Neither calculated nor measured, every value below is a machine-learned model's estimate of what the named method would find. Some random noise has been added.

Checked the estimated r2SCAN relaxed work of adhesion for Pd(111) on ζ-Fe2N-type Mo2C(101) with H impurities at 1.3e15 cm⁻² between them (remark: not checked against measurements) and got 2.3 J/m².
Going by estimated HSE06, the interstitial detachment energy (cost of moving the added interstitial far from the cluster, all species neutral) for one Ru atom in an interstitial position bound to a vacancy whose nearest neighbours include two Al in germanium should be 2.9 eV.
With the estimated HSE06 functional, the pair stabilization energy (energy saved by combining two neutral defects into a neutral complex) for the F adatom paired with Sn on the W sublattice at nearest-neighbour distance in monolayer WS2 works out to 1.36 eV.
With exchange and correlation described by estimated r2SCAN+rVV10, the impurity-modified work of separation for the Ca(111)-on-TaN-ended ε-Fe2N-type Ta2N(-12-11) interface carrying C at an areal density of 4.9 nm^-2 (remark: this method has passed no lab check, and failed one on pairs that react) is 2.8 J/m².
For Al occupying one Si site in the interfacial region of amorphous Sn0.6Zn0.4O1.6/Si(001) (remark: an idealized interface; a learned potential made the glass), we find the estimated r2SCAN best-site segregation energy (interface minus semiconductor interior) to be about -0.50 eV.
Using estimated HSE06, we find that the binding energy (drop in energy from two distant neutral defects to one neutral pair) for the nearest-neighbour pair of a single B interstitial and an interstitial Fe atom in hafnon, HfSiO4 is about 0.6 eV.
This section concerns Pt at a site normally held by Si immediately neighbouring the Ta_i defect in SiGe (F-43m) (remark: all defects neutral), whose pairwise binding energy in estimated HSE06 is about 1.88 eV.
Estimated r2SCAN work of separation (relaxed separated slabs minus the joined interface, per unit area, with the impurity on its preferred side) for the Pt(111)/Ti-ended Ti2AlC(0001) (211 MAX structure) interface after the addition of a sheet density of 3.5e14 B atoms per cm² (remark: not checked against measurements): about 5.2 J/m2.
